{"compound": "MnOsGa3", "space_group": "I4mm", "method": "ML-r²SCAN", "shear modulus [GPa]": 66}
{"compound": "amorphous Ca30Te28Se42", "method": "ML-r²SCAN", "remark": "a learned potential made the glass", "static dielectric constant": 19.4}
{"compound": "amorphous SiYAlOxNy (Si:Y:Al = 53:39:8, O:N = 90:10)", "method": "ML-r²SCAN", "remark": "a learned potential made the glass", "formation energy [eV/atom]": -3.08}
{"compound": "MoNiAs2", "space_group": "P63/mmc", "method": "ML-r²SCAN", "predicted band gap [eV]": 0.00}
{"compound": "Zr5Cr5Ga8N20", "space_group": "I-4m2", "method": "ML-DFT-LDA", "bulk modulus [GPa]": 239}
{"compound": "monolayer ZrNCl supported on ZrSiSe", "method": "ML-r2SCAN+rVV10", "unrelaxed work of separation [J/m²]": 0.23}
{"compound": "Mg3Sn/a-ZrO2 stack", "method": "ML-r²SCAN", "remark": "a learned potential made the glass", "unrelaxed work of separation [J/m²]": 1.93}
{"compound": "SrBiCoTiO6", "space_group": "P4mm", "method": "ML-r2SCANh", "remark": "without LO-TO splitting", "highest zone-center phonon frequency [cm⁻¹]": 789}
{"compound": "HoTl(100) (Pm-3m)/Si(100) (Fd-3m)", "method": "ML-r2SCAN+rVV10 with HSE06 band edges", "remark": "this method failed a lab check; 4f levels left out", "electron barrier [eV]": 0.40}
{"compound": "LaCo2GaN", "space_group": "Cmcm", "system": "La_i diffusion, path: the easiest", "method": "ML-r2SCAN on a learned potential's paths", "migration barrier [eV]": 1.07}
{"compound": "Fe5O9Pu", "space_group": "P1", "method": "ML-r2SCAN+U+rVV10", "predicted band gap [eV]": 0.74}
{"compound": "gallium(III) phosphide (GaP)", "space_group": "P63mc", "system": "native P interstitial (P_i)", "method": "ML-r2SCAN with HSE06 band edges", "remark": "further charges may be stable", "transition level above valence band (0/-1) [eV]": 1.14}
{"compound": "Sr0.5Ca0.5Zr0.5Ti0.5O3/SrTiO3 on Ba0.5Ca0.5TiO3(001)", "method": "an ML model of a dielectric-dependent hybrid + SOC", "remark": "this method failed a lab check", "hole barrier from the first layer into the second [eV]": -0.57}
{"compound": "crystalline ScTiN2/a-Al2O3 stack, with 7 interfacial O atoms per nm²", "method": "ML-r²SCAN", "remark": "a learned potential made the glass", "unrelaxed work of separation [J/m²]": 3.09}
{"compound": "BaLa4Zr4O15", "space_group": "P-3", "method": "ML-r²SCAN", "remark": "without LO-TO splitting", "highest zone-center phonon frequency [cm⁻¹]": 715}
{"compound": "RhGe deposited on Ge(111)", "method": "ML-r2SCAN with HSE06 band edges", "remark": "this method failed a lab check", "electron barrier [eV]": 0.67}